Learned estimates of DFT results (not simulated directly).

We ran ML-r2SCAN on Sc2NiAl6 (Cmmm, no. 65) and found that its estimated band gap is 0.00 eV. We ran an ML model of a learned potential on a-SiO2-Ta2O5 (26.6 mol% Ta2O5, balance SiO2) and found that its ρ_mass is 4.16 g/cc. We ran ML-r²SCAN+rVV10 on a-Se58In24Sc11Al7 (remark: a learned potential made the glass) and found that its mass density ρ_m is 4.90 g/cc. When the TaRu/InGaAs2(110) interface is calculated with ML-r²SCAN with HSE06 band edges (remark: this method failed a lab check), the n-type SBH is -0.10 eV. When InSe monolayer on a TiSe2 electrode is calculated with ML-r²SCAN+rVV10 with HSE06 band edges (remark: this method failed a lab check), the n-type SBH is 1.34 eV. We ran ML-HSE06 + spin-orbit coupling on the junction between Si0.53125Ge0.46875 and Si0.28125Ge0.71875, strained to Si0.25Ge0.75 (001) (remark: this method failed a lab check) and found that its valence band step from Si0.28125Ge0.71875 to Si0.53125Ge0.46875 is -0.15 eV. We ran ML-r²SCAN+rVV10 on a P63/mmc PtSn(10-10)/P-4m2 AlInP2(001) [zincblende (100)] junction (remark: this method failed a lab check) and found that its work per unit area to separate the interface into two free surfaces is 1.23 J/m^2. We ran an ML model of a dielectric-dependent hybrid + spin-orbit coupling on the junction between β-Al0.75Ga1.25O3 and β-AlGaO3, strained to β-In0.25Ga1.75O3 (010) (remark: this method failed a lab check) and found that its conduction band step from β-Al0.75Ga1.25O3 to β-AlGaO3 is 0.30 eV. When Cs2S (100) (Pnma, no. 62) (from the bulk band edges) is calculated with ML-r2SCAN, the IP is 2.45 eV. We ran ML-r²SCAN with HSE06's shift on amorphous In5Se72Te23 (remark: a learned potential made the glass; this method failed a lab check) and found that its estimated Tauc band gap is 0.94 eV. We ran ML-r²SCAN+rVV10 on TiCl2 (P-3m1, no. 164) (remark: without LO-TO splitting) and found that its highest-frequency Γ mode without LO–TO splitting is 293 cm^-1. We ran ML-r2SCAN on Mg3Sb (101) (C2/c, no. 15) and found that its workfunction is 3.57 eV. When Y6MgCu4W6O30 (C2/c) is calculated with ML-r2SCAN (remark: without LO-TO splitting), the highest-frequency Γ mode without LO–TO splitting is 881 cm^-1. When CsIn3P2Te2 (P-4m2, no. 115) (T = 300 K) is calculated with ML-r²SCAN+rVV10, the isotopically pure lattice thermal conductivity is 2.13 W m⁻¹ K⁻¹. When Y2SbO5 (C2/c, no. 15) is calculated with ML-HSE06, the electronic part of the relative permittivity (ε_el) is 3.98. When Nd2SnSi2S8 (Cc, no. 9) is calculated with ML-r2SCAN, the modulus of rigidity (G) is 17.2 GPa. We ran ML-r2SCAN on Cu5Ni4Te3O18 (310) (C2/c, no. 15) and found that its surface energy σ is 1.14 J/m^2. When a P6222 TaGe2(10-11)/C2/m CuAl(11-2) junction is calculated with ML-r²SCAN+rVV10 (remark: this method failed a lab check), the work per unit area to separate the interface into two free surfaces is 2.66 J/m^2. When a-Si0.74Al0.15B0.11O1.36N0.34 is calculated with ML-r²SCAN with HSE06's shift (remark: a learned potential made the glass; this method failed a lab check), the estimated Tauc band gap is 5.90 eV. When a-Zr0.63Ba0.37O0.65N0.65 is calculated with ML-r2SCAN (remark: a learned potential made the glass), the static dielectric constant is 21.1. We ran ML-r²SCAN with HSE06's shift on a-ZnO-ZrO2-HfO2 (34 mol% ZrO2 and 29 mol% HfO2, balance ZnO) (remark: a learned potential made the glass; this method failed a lab check) and found that its estimated Tauc band gap is 4.92 eV. When Mg3InN3 (Cmcm) is calculated with ML-r2SCAN, the hole mass is 0.83 m_0. We ran ML-r2SCAN on a-Al2O3-MgO (29.1 mol% MgO, balance Al2O3) (remark: a learned potential made the glass) and found that its estimated E_g including tail states is 3.94 eV. We ran an ML model of the study of a defect (r²SCAN+rVV10, against HSE06's band edges) on interstitial Mg in Cu2In2Te3S (C2) (remark: further charges may be stable) and found that its E_f(defect) at E_F = (E_V + E_C)/2 for the most favorable chemical potentials is 2.41 eV.